IrV4Al6Ta2 (C2/m) by ML-r²SCAN → log moment slope with log volume 5.45
FeGa7Ta (P31m) by ML-r²SCAN → log moment slope with log volume 2.11